Machine-learning estimates, not calculations

Within surrogate r2SCAN+rVV10, Pt<sub>5</sub>Se<sub>4</sub>(001) deposited on Nb<sub>3</sub>Te(110) is found to have a work of separation of 2.98 J/m^2.

Within surrogate r2SCAN+rVV10, the La<sub>2</sub>SiO<sub>5</sub>(100)–Y(0001) interface (remark: this method failed a lab check: a work of adhesion's change between two substrates) is found to have a work of separation of 1.42 J/m^2.

V(111) deposited on Mg<sub>2</sub>Sn(111) was studied in surrogate r2SCAN+rVV10 (remark: this method failed a lab check: work of separation), where its work of separation equals 2.18 J/m^2.

Within surrogate r2SCAN+rVV10, Gd<sub>2</sub>BiO<sub>2</sub>(101) deposited on GaAs(110) (remark: this method failed a lab check: work of separation) is found to have a work of separation of 0.7 J/m^2.

Within surrogate r2SCAN+rVV10, HoMg(100) deposited on Cr<sub>3</sub>C<sub>2</sub>(001) is found to have a work of separation of 3.51 J/m^2.

Within surrogate r2SCAN+rVV10, Cu<sub>3</sub>TaTe<sub>4</sub>(100) deposited on PdSe(001) is found to have a work of separation of 1.08 J/m^2.

Within surrogate r2SCAN+rVV10, LaPt<sub>2</sub>(110) deposited on Ir<sub>2</sub>Si(010) is found to have a work of separation of 3.66 J/m^2.

Within surrogate r2SCAN+rVV10, ZrGe(001) deposited on NbB(111) is found to have a work of separation of 3.13 J/m^2.

Within surrogate r2SCAN+rVV10, cubic ZnS(100) deposited on Ba<sub>3</sub>TiS<sub>5</sub>(001) is found to have a work of separation of 0.85 J/m^2.

the Si<sub>2</sub>N<sub>2</sub>O(110)–In(101) interface was studied in surrogate r2SCAN+rVV10 (remark: this method failed its lab check), where its work of separation equals 1.11 J/m^2.

Within surrogate r2SCAN+rVV10, Cmcm CaSO4(100) on I41/amd LuVO4(100) is found to have a work of separation of 1.25 J/m^2.

P63/mcm Hf5Si3(10-10) on P4/nmm SnO(001) was studied in surrogate r2SCAN+rVV10 (remark: this method failed a lab check: work of separation), where its work of separation equals 1.5 J/m^2.

CoPt(101) deposited on Na<sub>3</sub>OCl(100) was studied in surrogate r2SCAN+rVV10 (remark: this method failed a lab check: work of separation), where its work of separation equals 1.02 J/m^2.

WSi<sub>2</sub>(110) deposited on SiO<sub>2</sub>(100) (P4<sub>3</sub>2<sub>1</sub>2) was studied in surrogate r2SCAN+rVV10 (remark: this method failed a lab check: work of separation), where its work of separation equals 2.76 J/m^2.

MoSi<sub>2</sub>(001) deposited on Hf(10-10) was studied in surrogate r2SCAN+rVV10, where its work of separation equals 4.26 J/m^2.

Within surrogate r2SCAN+rVV10, I4/m Ti5Se4(100) on P63/mmc TiSe(10-10) is found to have a work of separation of 0.99 J/m^2.

AlN(11-20) deposited on Sr<sub>2</sub>Sn(100) was studied in surrogate r2SCAN+rVV10, where its work of separation equals 1.02 J/m^2.

Within surrogate r2SCAN+rVV10, Pnma CaMnO3(010) on Pnma SrGd2O4(001) is found to have a work of separation of 1.63 J/m^2.

Pnma BiF3(101) on Ibam Ba2ZnSb2(011) was studied in surrogate r2SCAN+rVV10, where its work of separation equals 0.99 J/m^2.

HfSiO<sub>4</sub>(100) deposited on SiSe<sub>2</sub>(100) was studied in surrogate r2SCAN+rVV10, where its work of separation equals 0.19 J/m^2.

Ho(10-10) deposited on ZrN(100) was studied in surrogate r2SCAN+rVV10, where its work of separation equals 2.34 J/m^2.

CuAu<sub>3</sub>(100) deposited on TiSi<sub>2</sub>(010) (Cmcm) was studied in surrogate r2SCAN+rVV10, where its work of separation equals 3.12 J/m^2.

the MgO(001)–Ca(111) interface was studied in surrogate r2SCAN+rVV10 (remark: this method failed a lab check: a work of adhesion's change between two substrates), where its work of separation equals 0.33 J/m^2.

the Ti-terminated Ti<sub>5</sub>Si<sub>3</sub>(0001)–Mo(110) interface was studied in surrogate r2SCAN+rVV10 (remark: this method has passed no lab check, and failed one on pairs that react), where its work of separation equals 3.76 J/m^2.

Within surrogate r2SCAN+rVV10, YIr<sub>2</sub>(111) deposited on CoGa(111) is found to have a work of separation of 3.58 J/m^2.

Zr<sub>2</sub>Se(100) deposited on CoPt(001) was studied in surrogate r2SCAN+rVV10, where its work of separation equals 3.68 J/m^2.

Within surrogate r2SCAN+rVV10, the MoB<sub>2</sub>(01−12)–Pt(111) interface (remark: this method has passed no lab check, and failed one on pairs that react) is found to have a work of separation of 4.08 J/m^2.

Within surrogate r2SCAN+rVV10, tetragonal YSi<sub>2</sub>(103) deposited on MoN(11-20) is found to have a work of separation of 2.68 J/m^2.

BaAg<sub>2</sub>(112) deposited on Ni<sub>3</sub>S<sub>2</sub>(10-11) was studied in surrogate r2SCAN+rVV10, where its work of separation equals 1.47 J/m^2.

NbO(100) deposited on YPt<sub>3</sub>(100) was studied in surrogate r2SCAN+rVV10, where its work of separation equals 5.1 J/m^2.

TiCoSb(100) deposited on OsP<sub>2</sub>(101) was studied in surrogate r2SCAN+rVV10, where its work of separation equals 3.21 J/m^2.

Within surrogate r2SCAN+rVV10, P63/mmc RhTe(10-10) on Fm-3m Mg2Sn(110) (remark: this method failed a lab check: work of separation) is found to have a work of separation of 0.89 J/m^2.